Estimates for ideal, clean interfaces

Compound  Functional  Remark  Work of separation [J/m2]
I4/mmm strontium orthotitanate (001) grown on P4mm barium titanate (110)  ML-predicted r2SCAN+rVV10  -  0.81
lead(001)/rock salt-structured tantalum nitride (001) stack  ML-predicted r2SCAN+rVV10  this method has passed no lab check, and failed one on pairs that react  1.02
P6$_{3}$/mmc Hf$_{3}$Al$_{3}$C$_{5}$(0001) grown on Cmcm yttrium monosilicide (010)  ML-predicted r2SCAN+rVV10  -  1.96
P6$_{3}$/mmc trititanium aluminide (10$\bar{1}$0) grown on C2/m magnesium metavanadate (10$\bar{1}$)  ML-predicted r2SCAN+rVV10  this method failed a lab check: work of separation  3.78
Fm$\bar{3}$m platinum(100) grown on Cmc2$_{1}$ Gd$_{3}$GaO$_{6}$(110)  ML-predicted r2SCAN+rVV10  this method failed a lab check: work of separation  1.66
Immm Na$_{2}$PtO$_{2}$(011) grown on P4/nmm Ba$_{2}$OTe(001)  ML-predicted r2SCAN+rVV10  -  0.69
Fm$\bar{3}$m neodymium monoselenide (100) grown on P6$_{3}$/mmc molybdenum ditelluride (0001)  ML-predicted r2SCAN+rVV10  this method failed a lab check: work of separation  0.63
Pnma NiGe(001) on P42/mnm ZnF2(100)  ML-predicted r2SCAN+rVV10  this method failed a lab check: work of separation  0.68